ML-r²SCAN predicts that the interface between Nb3Os and InAlP2(110) has a γ_int of 0.58 J/m2.
ML-r²SCAN gives BaSr2Ga3Pt3 [P-6m2] a bare plasma frequency ωpl of 4.24 eV.